ML estimates

Formula	Theory	Remark	Result
PbTiO3/SrZrO3, strained to KNb0.75Sb0.25O3 (001)	an ML model of a dielectric-dependent hybrid with spin–orbit coupling	this method failed a lab check	conduction band discontinuity ΔEc (positive if higher in SrZrO3) 1.99 eV
YIn0.25Lu0.75O3/KTaO3 on NaTaO3(001)	an ML model of a dielectric-dependent hybrid with spin–orbit coupling	this method failed a lab check	conduction band discontinuity ΔEc (positive if higher in KTaO3) -2.73 eV
β-Ga2O3/β-Al0.75In0.5Ga0.75O3, strained to β-AlIn0.5Ga0.5O3 (010)	an ML model of a dielectric-dependent hybrid with spin–orbit coupling	this method failed a lab check	conduction band discontinuity ΔEc (positive if higher in β-Al0.75In0.5Ga0.75O3) 0.03 eV
β-Ga2O3/β-Al1.25Ga0.75O3, strained to β-In0.25Ga1.75O3 (001)	an ML model of a dielectric-dependent hybrid with spin–orbit coupling	this method failed a lab check	conduction band discontinuity ΔEc (positive if higher in β-Al1.25Ga0.75O3) 1.04 eV
Y0.5Bi0.5Ga0.25Lu0.75O3/LaScO3, strained to SrZr0.5Hf0.5O3 (001)	an ML model of a dielectric-dependent hybrid with spin–orbit coupling	this method failed a lab check	conduction band discontinuity ΔEc (positive if higher in LaScO3) 1.15 eV
β-Al1.5Ga0.5O3/β-AlGaO3 on β-Al0.5Ga1.5O3(−201)	an ML model of a dielectric-dependent hybrid with spin–orbit coupling	this method failed a lab check	conduction band discontinuity ΔEc (positive if higher in β-AlGaO3) -0.39 eV
LaAl0.25Sc0.75O3/PbTiO3, strained to PbZrO3 (001)	an ML model of a dielectric-dependent hybrid with spin–orbit coupling	this method failed a lab check	conduction band discontinuity ΔEc (positive if higher in PbTiO3) -2.78 eV
β-Al0.25In0.5Ga1.25O3/β-AlIn0.25Ga0.75O3, strained to β-In0.25Ga1.75O3 (010)	an ML model of a dielectric-dependent hybrid with spin–orbit coupling	this method failed a lab check	conduction band discontinuity ΔEc (positive if higher in β-AlIn0.25Ga0.75O3) 0.85 eV
β-Al1.25In0.25Ga0.5O3/β-Al0.25Ga1.75O3, strained to β-Al0.25Ga1.75O3 (010)	an ML model of a dielectric-dependent hybrid with spin–orbit coupling	this method failed a lab check	conduction band discontinuity ΔEc (positive if higher in β-Al0.25Ga1.75O3) -0.49 eV
β-AlIn0.25Ga0.75O3/β-Al1.5In0.25Ga0.25O3, strained to β-Al0.75Ga1.25O3 (010)	an ML model of a dielectric-dependent hybrid with spin–orbit coupling	this method failed a lab check	conduction band discontinuity ΔEc (positive if higher in β-Al1.5In0.25Ga0.25O3) 0.37 eV
SrSnO3/Ba0.5Pb0.5ZrO3, strained to SrTiO3 (001)	an ML model of a dielectric-dependent hybrid with spin–orbit coupling	this method failed a lab check	conduction band discontinuity ΔEc (positive if higher in Ba0.5Pb0.5ZrO3) 0.63 eV
PbZr0.25Hf0.75O3/SrSnO3, strained to LSAT (001)	an ML model of a dielectric-dependent hybrid with spin–orbit coupling	this method failed a lab check	conduction band discontinuity ΔEc (positive if higher in SrSnO3) 0.19 eV
PbHfO3/KNbO3, strained to La0.5Y0.5AlO3 (001)	an ML model of a dielectric-dependent hybrid with spin–orbit coupling	this method failed a lab check	conduction band discontinuity ΔEc (positive if higher in KNbO3) -1.01 eV
β-In0.25Ga1.75O3/β-Al1.5Ga0.5O3, strained to β-Al0.5In0.25Ga1.25O3 (−201)	an ML model of a dielectric-dependent hybrid with spin–orbit coupling	this method failed a lab check	conduction band discontinuity ΔEc (positive if higher in β-Al1.5Ga0.5O3) 1.19 eV
SrTiO3/AgTa0.5Nb0.5O3, strained to SrTiO3 (001)	an ML model of a dielectric-dependent hybrid with spin–orbit coupling	this method failed a lab check	conduction band discontinuity ΔEc (positive if higher in AgTa0.5Nb0.5O3) -0.34 eV
BaTiO3/NaSbO3, strained to KTa0.75Sb0.25O3 (001)	an ML model of a dielectric-dependent hybrid with spin–orbit coupling	this method failed a lab check	conduction band discontinuity ΔEc (positive if higher in NaSbO3) -1.16 eV
PbHf0.75Ti0.25O3/AgNbO3, strained to K0.5Ag0.5NbO3 (001)	an ML model of a dielectric-dependent hybrid with spin–orbit coupling	this method failed a lab check	conduction band discontinuity ΔEc (positive if higher in AgNbO3) -1.00 eV
CaSnO3/Sr0.5Pb0.5SnO3, strained to K0.5Ag0.5TaO3 (001)	an ML model of a dielectric-dependent hybrid with spin–orbit coupling	this method failed a lab check	conduction band discontinuity ΔEc (positive if higher in Sr0.5Pb0.5SnO3) -0.22 eV
β-Al0.25In0.5Ga1.25O3/β-In0.25Ga1.75O3, strained to β-Ga2O3 (001)	an ML model of a dielectric-dependent hybrid with spin–orbit coupling	this method failed a lab check	conduction band discontinuity ΔEc (positive if higher in β-In0.25Ga1.75O3) 0.04 eV
La0.5Bi0.5Ga0.75In0.25O3/LaGaO3, strained to BaTiO3 (001)	an ML model of a dielectric-dependent hybrid with spin–orbit coupling	this method failed a lab check	conduction band discontinuity ΔEc (positive if higher in LaGaO3) 0.81 eV
La0.5Y0.5ScO3/K0.5Ag0.5TaO3, strained to BaSnO3 (001)	an ML model of a dielectric-dependent hybrid with spin–orbit coupling	this method failed a lab check	conduction band discontinuity ΔEc (positive if higher in K0.5Ag0.5TaO3) -2.27 eV
β-Al0.25Ga1.75O3/β-Ga2O3, strained to β-Al1.25In0.25Ga0.5O3 (010)	an ML model of a dielectric-dependent hybrid with spin–orbit coupling	this method failed a lab check	conduction band discontinuity ΔEc (positive if higher in β-Ga2O3) -0.25 eV
AgNbO3/Ba0.5Sr0.5Hf0.25Ti0.75O3, strained to La0.5Bi0.5Al0.5Sc0.5O3 (001)	an ML model of a dielectric-dependent hybrid with spin–orbit coupling	this method failed a lab check	conduction band discontinuity ΔEc (positive if higher in Ba0.5Sr0.5Hf0.25Ti0.75O3) 0.60 eV
β-AlIn0.5Ga0.5O3/β-Al1.5Ga0.5O3, strained to β-Ga2O3 (010)	an ML model of a dielectric-dependent hybrid with spin–orbit coupling	this method failed a lab check	conduction band discontinuity ΔEc (positive if higher in β-Al1.5Ga0.5O3) 1.44 eV
Sr0.5Pb0.5SnO3/YInO3, strained to KTa0.5Sb0.5O3 (001)	an ML model of a dielectric-dependent hybrid with spin–orbit coupling	this method failed a lab check	conduction band discontinuity ΔEc (positive if higher in YInO3) 1.10 eV
β-Al0.75In0.5Ga0.75O3/β-Al0.25Ga1.75O3 on β-Al0.25In0.25Ga1.5O3(010)	an ML model of a dielectric-dependent hybrid with spin–orbit coupling	this method failed a lab check	conduction band discontinuity ΔEc (positive if higher in β-Al0.25Ga1.75O3) 0.22 eV
CaHfO3/SrHf0.5Ti0.5O3 on SrSnO3(001)	an ML model of a dielectric-dependent hybrid with spin–orbit coupling	this method failed a lab check	conduction band discontinuity ΔEc (positive if higher in SrHf0.5Ti0.5O3) -1.73 eV
SrGeO3/Ca0.5Pb0.5SnO3 on Ba0.5Ca0.5SnO3(001)	an ML model of a dielectric-dependent hybrid with spin–orbit coupling	this method failed a lab check	conduction band discontinuity ΔEc (positive if higher in Ca0.5Pb0.5SnO3) 1.67 eV
LaAl0.75Y0.25O3/PbSn0.5Ti0.5O3 on PbTiO3(001)	an ML model of a dielectric-dependent hybrid with spin–orbit coupling	this method failed a lab check	conduction band discontinuity ΔEc (positive if higher in PbSn0.5Ti0.5O3) -2.20 eV
BiScO3/LaGa0.5Sc0.5O3, strained to KTa0.5Sb0.5O3 (001)	an ML model of a dielectric-dependent hybrid with spin–orbit coupling	this method failed a lab check	conduction band discontinuity ΔEc (positive if higher in LaGa0.5Sc0.5O3) 2.10 eV
β-Al1.5Ga0.5O3/β-Al1.25In0.5Ga0.25O3 on β-Ga2O3(010)	an ML model of a dielectric-dependent hybrid with spin–orbit coupling	this method failed a lab check	conduction band discontinuity ΔEc (positive if higher in β-Al1.25In0.5Ga0.25O3) -1.08 eV
β-AlIn0.5Ga0.5O3/β-Al1.5In0.5O3, strained to β-Al1.5Ga0.5O3 (001)	an ML model of a dielectric-dependent hybrid with spin–orbit coupling	this method failed a lab check	conduction band discontinuity ΔEc (positive if higher in β-Al1.5In0.5O3) 0.78 eV